Machine-learning estimates, not calculations

{"compound": "ZrRh3(100)/ScSe(100) interface", "method": "ML-predicted r2SCAN+rVV10", "separation work [J m⁻²]": 2.99}
{"compound": "Pm-3m Ca3SnO(100) on Imm2 SrSi6N8(100)", "method": "ML-predicted r2SCAN+rVV10", "separation work [J m⁻²]": 2.31}
{"compound": "Zr(0001)/ZrRh3(100) interface", "method": "ML-predicted r2SCAN+rVV10", "separation work [J m⁻²]": 5.73}
{"compound": "TiTc(100)/BiOBr(001) interface", "method": "ML-predicted r2SCAN+rVV10", "remark": "this method failed a lab check: work of separation", "separation work [J m⁻²]": 0.69}